amorphous Si73La20Sc7 oxynitride with 22% N by ML-r²SCAN (remark: a learned potential made the glass) => form. energy -2.68 eV atom⁻¹
amorphous Si46Mg32La22 oxide by ML-r²SCAN (remark: a learned potential made the glass) => form. energy -3.14 eV atom⁻¹
amorphous Si54Al32Sc14 oxynitride with 23% N by ML-r²SCAN (remark: a learned potential made the glass) => form. energy -2.60 eV atom⁻¹
a-Ge30Si19Sb4Te29S18 by ML-r2SCAN+D3 (remark: a learned potential made the glass) => form. energy -0.04 eV atom⁻¹
a-Ge30Sb28Se42 by ML-r2SCAN+D3 (remark: a learned potential made the glass) => form. energy -0.07 eV atom⁻¹
a-Al0.52Si0.38Sr0.1O0.872N0.512 by ML-r²SCAN (remark: a learned potential made the glass) => form. energy -2.33 eV atom⁻¹
amorphous Si71Ta22Y7 oxynitride with 40% N by ML-r²SCAN (remark: a learned potential made the glass) => form. energy -2.13 eV atom⁻¹
amorphous As59Ge4Si3Te28Se6 by ML-r2SCAN+D3 (remark: a learned potential made the glass) => form. energy 0.09 eV atom⁻¹
a-(MgO)0.534(SiO2)0.419(Y2O3)0.047 by ML-r²SCAN (remark: a learned potential made the glass) => form. energy -3.02 eV atom⁻¹
a-Ga37Te63 by ML-r2SCAN+D3 (remark: a learned potential made the glass) => form. energy -0.25 eV atom⁻¹
amorphous Y74Ta26 oxynitride with 34% N by ML-r²SCAN (remark: a learned potential made the glass) => form. energy -2.69 eV atom⁻¹
a-La0.51Ga0.49O0.947N0.368 by ML-r²SCAN (remark: a learned potential made the glass) => form. energy -2.36 eV atom⁻¹